ML-r2SCAN+rVV10 gives melt-quenched amorphous Ta0.81Hf0.19O2.405 (remark: a learned potential made the glass) a Young's modulus of 99 GPa.
ML-r2SCAN+rVV10 gives amorphous Si55Mg45 oxynitride with 21% N (remark: a learned potential made the glass) a Young's modulus of 120 GPa.